* strontium gold nickel oxide (SrAuNi30O32) (P4/mmm): ML-r2SCAN shifted to the HSE06 gap Δn(589 nm) 0.045
* MnP3IrC9O7F13 (P2/c): ML-r2SCAN+rVV10 shifted to the HSE06 gap Δn(589 nm) 0.103
* Th2Co3C4S6N6 (C2/m): ML-r2SCAN+rVV10 shifted to the HSE06 gap Δn(589 nm) 0.61
* C10H18BaN2O18 (C2/m): ML-r2SCAN+rVV10 shifted to the HSE06 gap Δn(589 nm) 0.230